Machine-learning estimates, not calculations

hexagonal close-packed Os(10-10) covered by hexagonal AuSn(10-10) by surrogate r2SCAN+rVV10 → work of separation 2.92 J/m²
CuPd(110) on HfN(001) (rock salt structure) by surrogate r2SCAN+rVV10 (remark: this method has passed no lab check, and failed one on pairs that react) → work of separation 3.38 J/m²
hexagonal MoTe2(0001) covered by FeB-type TiB(101) by surrogate r2SCAN+rVV10 (remark: this method failed a lab check: work of separation) → work of separation 1.66 J/m²
α-Li3N(10-10) covered by trigonal TiSe2(0001) by surrogate r2SCAN+rVV10 (remark: this method failed a lab check: work of separation) → work of separation 0.76 J/m²
hexagonal InGaO3(11-20) covered by monoclinic Ga2O3(100) by surrogate r2SCAN+rVV10 → work of separation 0.99 J/m²
rhombohedral B(01-12) covered by tetragonal HfSiS(001) by surrogate r2SCAN+rVV10 (remark: this method failed a lab check: work of separation) → work of separation 1.85 J/m²
cubic LaSn3(100) covered by CuAu-I-type MnPt(101) by surrogate r2SCAN+rVV10 → work of separation 2.4 J/m²
cementite-type Cr3C(010) covered by orthorhombic Ag3Sn(100) by surrogate r2SCAN+rVV10 → work of separation 3.32 J/m²
Co2Si-type Ni2Ge(100) covered by hexagonal AlB2(0001) by surrogate r2SCAN+rVV10 → work of separation 3.09 J/m²
Fm-3m ThGe(100) on Pa-3 RuTe2(100) by surrogate r2SCAN+rVV10 (remark: this method failed a lab check: work of separation) → work of separation 1.23 J/m²
trigonal Li2ZrF6(10-11) covered by body-centered cubic W(110) by surrogate r2SCAN+rVV10 (remark: this method failed a lab check: work of separation) → work of separation 0.39 J/m²
Cmcm ZrSi(001) on P-3m1 HfTe2(0001) by surrogate r2SCAN+rVV10 → work of separation 0.93 J/m²
Fm-3m HfN(100) on Fd-3m YIr2(111) by surrogate r2SCAN+rVV10 → work of separation 2.75 J/m²
Ca(111) on Mo2B(101) (CuAl2 structure) by surrogate r2SCAN+rVV10 (remark: this method has passed no lab check, and failed one on pairs that react) → work of separation 2.48 J/m²
L12 VRh3(110) covered by face-centered cubic Pt(100) by surrogate r2SCAN+rVV10 → work of separation 5.6 J/m²
Pd(001)/Si-terminated La2SiO5(010) (X1 oxyorthosilicate type) by surrogate r2SCAN+rVV10 (remark: this method failed a lab check: a work of adhesion's change between two substrates) → work of separation 0.98 J/m²
orthorhombic InGaN2(100) [wurtzite (11-20)] covered by tetragonal ZrS(001) by surrogate r2SCAN+rVV10 (remark: this method failed a lab check: work of separation) → work of separation 0.81 J/m²
Fm-3m Cu(111) on R-3 BaSnF6(01-12) by surrogate r2SCAN+rVV10 (remark: this method failed a lab check: work of separation) → work of separation 0.44 J/m²
P4/mbm V3B2(201) on Pnma Bi2S3(100) by surrogate r2SCAN+rVV10 (remark: this method failed a lab check: work of separation) → work of separation 2.12 J/m²
cubic GaAs(100) covered by cubic CoAl(100) by surrogate r2SCAN+rVV10 (remark: this method failed a lab check: work of separation) → work of separation 3.79 J/m²
hexagonal NiSb(10-10) covered by hexagonal Be(0001) by surrogate r2SCAN+rVV10 → work of separation 1.23 J/m²
P-6m2 NbN(10-10) on Pmc21 ScAlN2(110) [wurtzite (10-10)] by surrogate r2SCAN+rVV10 (remark: this method failed a lab check: work of separation) → work of separation 1.55 J/m²
layered hexagonal MgMoN2(0001) covered by cubic YPt3(111) by surrogate r2SCAN+rVV10 (remark: this method failed a lab check: work of separation) → work of separation 3.45 J/m²
trigonal PtSe2(0001) covered by B2 NdZn(100) by surrogate r2SCAN+rVV10 → work of separation 2.08 J/m²